Estimates for ideal, clean interfaces

{"formula": "Pd3Te2 (010) grown on CaZn2P2 (10-11)", "xc": "estimated r²SCAN+rVV10", "remark": "this method failed a lab check: work of separation", "W_sep [J/m2]": 1.37}
{"formula": "rock salt-type NaF (110)–Ag (001) interface", "xc": "estimated r²SCAN+rVV10", "remark": "this method failed a lab check: a work of adhesion's change between two substrates", "W_sep [J/m2]": 0.49}
{"formula": "F-43m CuCl(110) on Fm-3m K2PtCl6(110)", "xc": "estimated r²SCAN+rVV10", "W_sep [J/m2]": 0.23}
{"formula": "Cu (110) grown on Ti6O (0001)", "xc": "estimated r²SCAN+rVV10", "W_sep [J/m2]": 4.1}
{"formula": "MoSi2 (101) grown on ThTe (100)", "xc": "estimated r²SCAN+rVV10", "W_sep [J/m2]": 3.59}
{"formula": "TaNi2 (110) grown on Pt (111)", "xc": "estimated r²SCAN+rVV10", "W_sep [J/m2]": 5.1}
{"formula": "ZrRh3 (111) grown on Au (100)", "xc": "estimated r²SCAN+rVV10", "W_sep [J/m2]": 3.42}
{"formula": "Pnnm CrB4(101) on Fm-3m Co(100)", "xc": "estimated r²SCAN+rVV10", "W_sep [J/m2]": 4.29}
{"formula": "PdCoO2 (01-12) grown on Na (110)", "xc": "estimated r²SCAN+rVV10", "W_sep [J/m2]": 1.59}
{"formula": "HoRh (110) grown on Pt (110)", "xc": "estimated r²SCAN+rVV10", "W_sep [J/m2]": 4.5}
{"formula": "Al (100) grown on Ti3SiC2 (10-12)", "xc": "estimated r²SCAN+rVV10", "W_sep [J/m2]": 2.77}
{"formula": "ZrSi2 (021) grown on TbMg (100)", "xc": "estimated r²SCAN+rVV10", "W_sep [J/m2]": 2.77}
{"formula": "TaTe2 (20-1) grown on Ta (100)", "xc": "estimated r²SCAN+rVV10", "W_sep [J/m2]": 2.25}
{"formula": "rutile-type IrO2 (101)–Ta (110) interface", "xc": "estimated r²SCAN+rVV10", "remark": "this method has passed no lab check, and failed one on pairs that react", "W_sep [J/m2]": 5.6}
{"formula": "I4/mcm TiSb2(110) on P6/mmm ThNi2(10-10)", "xc": "estimated r²SCAN+rVV10", "W_sep [J/m2]": 3.29}
{"formula": "NbGe2 (0001) grown on ThN (100)", "xc": "estimated r²SCAN+rVV10", "W_sep [J/m2]": 2.25}
{"formula": "I-43d Bi4Si3O12(110) on Fm-3m Na2Te(110)", "xc": "estimated r²SCAN+rVV10", "W_sep [J/m2]": 0.79}
{"formula": "Ti3AlC (100) grown on NiSb2 (101)", "xc": "estimated r²SCAN+rVV10", "W_sep [J/m2]": 2.24}
{"formula": "TaB (010) grown on HoTl (111)", "xc": "estimated r²SCAN+rVV10", "W_sep [J/m2]": 3.54}
{"formula": "Pm-3m SrTl(110) on F-43m CuI(110)", "xc": "estimated r²SCAN+rVV10", "remark": "this method failed a lab check: work of separation", "W_sep [J/m2]": 1.1}
{"formula": "Y2BiO2 (103) grown on WC (10-10)", "xc": "estimated r²SCAN+rVV10", "W_sep [J/m2]": 1.46}
{"formula": "AlB2 (0001) grown on NiSi3P4 (102)", "xc": "estimated r²SCAN+rVV10", "remark": "this method failed a lab check: work of separation", "W_sep [J/m2]": 1.45}
{"formula": "Ge (110) grown on Mg3Sb2 (0001)", "xc": "estimated r²SCAN+rVV10", "W_sep [J/m2]": 1.08}
{"formula": "Zr3Te (101) grown on Ga (111)", "xc": "estimated r²SCAN+rVV10", "W_sep [J/m2]": 2.57}
{"formula": "NbRh3 (110) grown on PtAl (110)", "xc": "estimated r²SCAN+rVV10", "W_sep [J/m2]": 4.25}
{"formula": "V (100) grown on Cu2ZnGeS4 (110)", "xc": "estimated r²SCAN+rVV10", "remark": "this method failed a lab check: work of separation", "W_sep [J/m2]": 2.97}
{"formula": "LuRh2 (100) grown on SrCO3 (101)", "xc": "estimated r²SCAN+rVV10", "remark": "this method failed a lab check: work of separation", "W_sep [J/m2]": 1.37}
{"formula": "Pnma PdSi(011) on P42/mnm MoO2(100)", "xc": "estimated r²SCAN+rVV10", "W_sep [J/m2]": 1.41}
{"formula": "Sr3SiO (010) grown on Bi12GeO20 (100)", "xc": "estimated r²SCAN+rVV10", "W_sep [J/m2]": 1.47}
{"formula": "AlF3 (0001) grown on RbLuSe2 (0001)", "xc": "estimated r²SCAN+rVV10", "W_sep [J/m2]": 0.38}
{"formula": "LaSb (100) grown on YZn (110)", "xc": "estimated r²SCAN+rVV10", "W_sep [J/m2]": 1.44}
{"formula": "C2/m TaSb2(10-1) on Pm-3m TbHg(100)", "xc": "estimated r²SCAN+rVV10", "W_sep [J/m2]": 2.51}